Learned estimates of DFT results (not simulated directly)

Q: What does ML-r2SCAN on a learned potential's paths give for F_i migration in Sc5O4(SeO3)2F3 [C2/m] (ion charge: -1, path: the easiest)?
A: The Em is 0.7 eV.

Q: What does ML-r2SCAN+rVV10 on a learned potential's paths give for Ni_i migration in RbNaNiAs2 [Cmcm] (ion charge: 3, path: the easiest)?
A: The Em is 0.7 eV.

Task: estimate the ML-r2SCAN on a learned potential's paths result for Pd_i migration in BaGa2Pd4 [Immm] (path: the easiest).
Answer: Em 0.5 eV

Task: estimate the ML-r2SCAN on a learned potential's paths result for Li migration by the interstitial mechanism in Li2SbNbO6 [R3] (charge: 1, path: the easiest).
Answer: Em 0.8 eV

Q: What does ML-r2SCAN on a learned potential's paths give for Mg_i migration in magnesium zirconium trioxide (MgZrO3) [R-3] (ion charge: 2, path: the easiest)?
A: The Em is 2.2 eV.

Q: What does ML-r2SCAN on a learned potential's paths give for Al vacancy migration in Al8As7P [F-43m] (ion charge: 3, path: the easiest)?
A: The Em is 2.0 eV.

Q: What does ML-HSE06 on a learned potential's paths give for O vacancy migration in Mg4TaNbB2O12 [P-1] (ion charge: -2, path: the easiest)?
A: The Em is 1.1 eV.

Q: What does ML-r2SCAN on a learned potential's paths give for B vacancy migration in manganese tetraboride (MnB4) [Pnnm] (path: the easiest)?
A: The Em is 1.1 eV.